## Ca21Bi8Br18 (space group Fm-3m), (110) surface
ML-r²SCAN results
IP: 3.94 eV

## tetragonal H2NiO2(001) slab (space group P4212, #90)
ML-r2SCAN+U results
IP: 4.21 eV

## triclinic CaGd5W2O12Cl5(100) slab (space group P-1, #2)
ML-r2SCAN+rVV10 results
IP: 7.34 eV

## orthorhombic sulfur dioxide (SO2) (space group Pbcn, #60), (010) surface
ML-r2SCAN+D4 results
IP: 8.15 eV

## monoclinic Ge2WO5(011) slab (space group P21/c, #14)
ML-r²SCAN results
IP: 6.51 eV

## tetragonal Sr3CrO5(112) slab (space group P4/ncc, #130)
ML-r2SCAN+D4 results
IP: 2.20 eV

## tetragonal Al2SeS2(100) slab (space group I41md, #109)
ML-r²SCAN results
IP: 5.95 eV

## monoclinic KAlGeO4(001) slab (space group P21, #4)
ML-r2SCAN+rVV10 results
IP: 5.57 eV

## monoclinic SrLiAl3Au2O7(001) slab (space group P21/m, #11)
ML-r2SCAN+rVV10 results
IP: 2.96 eV

## cubic La3SbS3(100) slab (space group I4132, #214)
ML-r²SCAN results
IP: 4.14 eV

## cubic KLuMg6S8(111) slab (space group Fm-3m, #225)
ML-r2SCAN+rVV10 results
IP: 4.09 eV

## orthorhombic zinc orthoborate (Zn3(BO3)2) (space group Pnnm, #58), (010) surface
ML-r2SCAN+rVV10 results
IP: 6.52 eV

## cubic sodium molybdate(100) slab
ML-r²SCAN results
IP: 6.71 eV

## orthorhombic TaV2N5(110) slab (space group Cmcm, #63)
ML-r²SCAN results
IP: 5.78 eV

## orthorhombic MgInRhO4(011) slab (space group Imma, #74)
ML-r²SCAN results
IP: 3.76 eV

## triclinic LiBi2TaO4(TeO3)2(120) slab (space group P-1, #2)
ML-r²SCAN results
IP: 5.98 eV